| crystal | symmetry | theory | result |
|---|---|---|---|
| Zn₃SeS₂ | Cc | ML-HSE06 | volume per atom 21 A^3/atom |
| TiNbV | P4/nmm | ML-r2SCAN | reflectivity at 633 nm 57 % |
| P42/mnm MoO2(100) on P-3m1 Ge2Sb2Te5(0001) | - | ML-r2SCAN+rVV10 | interface dipole potential step ΔV 1.3 eV |
| CoPt9Zn2 | P4/mmm | ML-r2SCAN | largest spin magnetic moment in an atom-centered sphere 2.4 μ_B |
| F-43m BP(111)B with a Fm-3m NaI(100) overlayer | - | ML-r2SCAN+rVV10 | interface dipole potential step ΔV -1.0 eV |
| zinc vanadium oxide (Zn₁₀V₆O₂₅) | P-6 | ML-r2SCAN | mass density 4.4 g/cm3 |
| yttrium rhodium iridium silicide (Y₂RhIr₃Si₄) | P-4m2 | ML-r2SCAN | single-crystal elastic constant C66 98 GPa |
| CuTiON | R3m | ML-r2SCAN shifted to the HSE06 gap | Abbe coefficient 5.9 |